Output of a DFT surrogate for known or invented materials (not first-principles results)

When Al2Dy2C3 [C2/m, monoclinic] is calculated with ML-r²SCAN, the single-crystal elastic constant C33 is 281 GPa.
When InRa2Ge7 [P4mm, tetragonal] is calculated with ML-r²SCAN, the single-crystal elastic constant C33 is 86 GPa.
We ran ML-r2SCAN+rVV10 on C10F20Br2GeO4 [P2/c] and found that its single-crystal elastic constant C33 is 22 GPa.
When WHoSe4Cl [C2/m, monoclinic] is calculated with ML-r²SCAN, the single-crystal elastic constant C33 is 52 GPa.